## KNbO3/SrHfO3 on SrHfO3(001)
an ML model of a dielectric-dependent hybrid+SOC results
remark: this method failed a lab check
valence band lineup (KNbO₃ measured from SrHfO₃): 0.74 eV

## interface between amorphous Y₀.₉Nb₀.₁O₁.₆ and Si₃Ge
ML-r2SCAN with hybrid band edges results
remark: a learned potential made the glass; this method failed a lab check
conduction band offset (Y₀.₉Nb₀.₁O₁.₆ relative to Si₃Ge): 1.68 eV

## dizinc titanate [Imma]
ML-r2SCANh results
formation energy from the elements: -2.37 eV atom⁻¹

## Ti₂Ga on 6H-SiC(0001)
ML-DFT-r2SCAN results
interface energy: 1.18 J/m^2

## (20-23) Ge₂WN surface [P6₃/mmc]
ML-DFT-r2SCAN results
electron work function: 4.51 eV

## RhTe₂/1L Bi₂Te₃ contact
ML-r2SCAN+rVV10 with HSE06 band edges results
remark: this method failed a lab check
ΦBn: -0.23 eV

## glassy Zr-La-Y-O (cation ratio Zr:La:Y = 47:33:20)
ML-r2SCAN+rVV10 results
remark: a learned potential made the glass
mass density (ρ): 5.69 g/cc

## LaMo₂O₆ [C2/m]
ML-r2SCAN+U and HSE06 results
low-frequency dielectric constant: 20.3

## MgPd₃Sn [Cmcm]
ML-DFT-r2SCAN results
elastic shear modulus: 33.0 GPa

## VRuCo2 [P4/mmm]
ML-DFT-r2SCAN results
formation energy from the elements: -0.04 eV atom⁻¹

## Pb2ZrTiO6 [I4mm]
ML-DFT-r2SCAN results
direction-averaged coefficient of linear thermal expansion (CLTE) at room temperature: 6.4 ppm/K

## monolayer α-In2Se3 (tetrahedral In down) on Mg(10-10)
ML-r2SCAN+rVV10 results
unrelaxed work of separation W_sep: 1.10 J/m^2